Neural-network predictions (not first-principles results)

Bi2InO4Cl (C2/m), at 300 K by ML-r2SCAN+rVV10 -> kL (no isotope scattering) 4.5 W/m-K